Surrogate-model predictions

* Pm-3m Cu3Au(100) on P63/mmc Nb4AlC3(0001): ML-predicted r²SCAN+rVV10 work of separation 4.33 J m-2
* TlBiS<sub>2</sub>(10-14) [R-3m] on Al<sub>2</sub>O<sub>3</sub>(100) [C2/m]: ML-predicted r²SCAN+rVV10 work of separation 0.45 J m-2